According to ML-r²SCAN and r²SCAN+rVV10, monoclinic RbSmGeSe₄ (space group #4) has a R (below Eg) of 0.154.
At the ML-r²SCAN+rVV10 level, Ta(110) on Ga2O3(01−12) (corundum structure) shows a film–substrate separation of 1.45 Å.
At the ML-r2SCAN level, orthorhombic AgOS (space group #64) (at 300 kelvin) shows a κph of 1.35 W m-1 K-1.
At the ML-r2SCAN level, tetragonal Zr₄AlRh (space group #97) shows an interband ε2 at 1.5 eV of 29.0.
At the ML-r2SCAN level, triclinic KPr(MoO₄)₂ (space group #2) shows a mean phonon frequency of 359 cm⁻¹.
According to ML-r²SCAN+rVV10, monoclinic Ta₃NbV₄O₂₀ (space group #6) has a magnetic moment per atom of 0.000 μB per atom.
According to ML-r²SCAN+rVV10, orthorhombic Mn₂SiSe (space group #31) has a SOC-corrected cohesive energy of 3.94 eV/atom.
According to ML-r2SCAN, Rh2O2(CN2) (space group P-3m1) (at 300 K) has a constant-volume heat capacity of 2.41 MJ/(m³ K).
At the ML-r2SCAN level, cubic YMgPdAu (space group #216) shows an unscreened Drude plasma frequency ħω_p of 6.56 eV.
At the ML-r2SCAN level, orthorhombic Al₅Si₂Bi₂ (space group #64) shows a minimum plasma frequency of 3.22 eV.
According to ML-r²SCAN+rVV10, tetragonal Ti₂CdBi₄Sb₄Se₄ (space group #119) (at 300 kelvin) has a frequency at 90% cumulative lattice thermal conductivity of 87 cm⁻¹.
At the ML-PBEsol level, cubic Zr₃NbAs₄ (space group #221) shows a Young modulus of 169 GPa.